Estimates, from a fitted model

ML-estimated work function [electron volts]
Cd$_2$Cu$_3$HgS$_6$ is 5.48
GdSi$_6$ is 4.32
ErAl$_6$ (Pm$\bar{3}$m, #221) is 4.12
IrGeS is 5.10
Cs5Y2TeI15 is 4.81
HfCu$_2$ (P6/mmm, #191) is 4.37
Co$_2$O is 4.59
GdO$_6$ (Pm$\bar{3}$m, #221) is 5.29